Estimates for ideal, clean interfaces

compound  functional  remark  work of separation (WoS) [J/m^2]
orthorhombic TiGe₂(010) deposited on cubic PbS(100)  ML-estimated r²SCAN+rVV10  this method failed a lab check: work of separation  0.71
Fm-3m HfB12(110) on Fd-3m LuRh2(110)  ML-estimated r²SCAN+rVV10  -  5.25
tetragonal TiAl₃(001) deposited on monoclinic Sc₂Si₂O₇(110)  ML-estimated r²SCAN+rVV10  this method failed a lab check: work of separation  1.28
P4/mmm BaNb7O9(001) on Fm-3m ScSe(100)  ML-estimated r²SCAN+rVV10  -  1.47